Learned estimates of DFT results for materials that may not exist

## germanium in P6<sub>3</sub>/mmc, migration of the Ge vacancy, path: the easiest
ML-r2SCAN+rVV10 on a learned potential's paths results
migration barrier: 0.35 eV

## Fe in Im-3m, Fe migration by the vacancy mechanism, path: the easiest
ML-r2SCAN on a learned potential's paths results
migration barrier: 0.64 eV